Output of a DFT surrogate for real and hypothetical materials

Ca3LaCr2Ti2O12 [P1] by ML-r²SCAN+U => valence-band separation E_v1 − E_v2 within the VBM spin channel 0.03 eV
Ni3V2S8 [Pbam] by ML-DFT (r2SCAN) => valence-band separation E_v1 − E_v2 within the VBM spin channel 0.00 eV